Machine-learning estimates (not simulated directly)

Cs2K2BiSbAs4 (space group P-1) by ML-r2SCAN+rVV10 => hole mass (along c) 2.08 m_e